Crystal; Space group; Case; Functional; Remark; Result
NiSO4 (nickel sulphate); Pnma; gadolinium-for-nickel substitution; ML-DD-RSH-CAM; "further charges may be stable; 4f levels left out"; (0/-) thermodynamic transition level above the valence band edge 6.05 eV
monoclinic strontium metasilicate (10-1)/hexagonal molybdenum ditelluride (0001) junction; -; -; ML-r2SCAN+rVV10 with HSE06 band edges; -; valence band discontinuity ΔE_v (positive if higher in SrSiO3) -3.16 eV
Ce5Si3; I4/mcm; -; ML-r²SCAN; -; bulk modulus B_0 54 GPa
titanium monosulfide/InAlAs2 (110) interface; -; -; ML-r²SCAN; -; specific interfacial energy 0.88 J m-2
Ca2CN2Cl2; P-3m1; -; ML-r²SCAN; -; κ_L (avg., isotopically pure, 300 K, r2SCAN-BTE) 5.5 W/m·K
orthorhombic antimony trisulfide (100)/cubic barium stannate (100) junction; -; -; ML-r2SCAN+rVV10 with HSE06 band edges; -; valence band discontinuity ΔE_v (positive if higher in Sb2S3) 1.62 eV
Ca2La3N4; C2/m; -; ML-r²SCAN; -; bulk modulus B_0 78 GPa
CaYb3Fe4O16; P-1; -; ML-r2SCAN+U; without LO-TO splitting; ω_max(Γ) 876 1/cm
SrLa2Te2ThO8; P4/mmm; (102) facet; ML-r²SCAN; -; surface energy γ 0.58 J m-2
SrCu; R-3m; Cu and Sr on each other's sites, charge: 0; ML-r²SCAN; -; antisite pair formation energy (nearby sites) 3.24 eV
a-(In2O3)0.691(Ga2O3)0.127(HfO2)0.182; -; -; ML-r2SCAN+rVV10; a learned potential made the glass; density 6.99 g/cm³
zirconium digermanide/α-Ga2O3 (11-20) interface; -; -; ML-r2SCAN with HSE06 band edges; this method failed a lab check; electron injection barrier 0.49 eV
monolayer BiOI on TiTe2; -; -; ML-r2SCAN+rVV10; -; unrelaxed work of separation W_sep 0.22 J m-2
Pb2Ni3Se2; R-3m; -; ML-r²SCAN; -; ω_p 2.75 eV
CTe2 (carbon ditelluride); I-42d; (103) facet; ML-r2SCAN+rVV10; -; surface energy γ 0.30 J m-2
Nb3Sb3P2Os3Rh; P21/c; -; ML-r²SCAN; -; estimated electronic band gap 0.00 eV
LaAl3N4; Pmn21; -; ML-HSE06; -; estimated electronic band gap 3.34 eV
amorphous silica with a RhTa overlayer; -; -; ML-r²SCAN; a learned potential made the glass; unrelaxed work of separation 1.46 J m-2
LiBrO4·H2O; C2/c; -; ML-HSE06; -; electronic part of the relative permittivity (ε_el) 2.45
Ca2N2S; P-1; -; ML-r²SCAN; -; bulk modulus B_0 64 GPa
a-Hf0.7La0.24Ba0.06O1.087N0.488; -; -; ML-r2SCAN with HSE06's shift; "a learned potential made the glass; this method failed a lab check"; estimated E_g (Tauc) 3.55 eV
Pb3BaS4; R-3m; -; ML-optB86b-vdW; -; estimated electronic band gap 0.92 eV
a-As41Te17Se42; -; -; an ML model of a learned potential; -; density 4.56 g/cm³
amorphous 73.4SiO2·20.3Y2O3·6.3Ta2O5; -; -; an ML model of a learned potential; -; density 3.78 g/cm³
a-Ge21Te43Se36; -; -; ML-r2SCAN+rVV10; a learned potential made the glass; tensile modulus 16.7 GPa
BL SnSeS; -; -; ML-r2SCAN+rVV10; this method failed a lab check; work of separation 0.250 J m-2
Sn3Mg2O8; P63mc; -; ML-r²SCAN; -; hole effective mass m_p* 7.2 m_0
SrK6GeP2O11; P-1; (01-1) facet, from the bulk band edges; ML-r²SCAN; -; ionization potential 4.14 eV
Co (cobalt metal); Fm-3m; single titanium impurity atom; ML-r²SCAN; -; heat of solution with respect to the pure elemental solute -0.80 eV
a-Ge40Sb5Te55; -; -; ML-r2SCAN+rVV10; a learned potential made the glass; density 5.58 g/cm³
V2AlB3; C2/m; -; ML-r²SCAN; -; formation energy from the elements -0.66 eV atom⁻¹
C2/m MgV2O6(001) on Cmcm Al2TiO5(010); -; -; ML-r2SCAN+rVV10; this method failed a lab check; work of separation 1.03 J m-2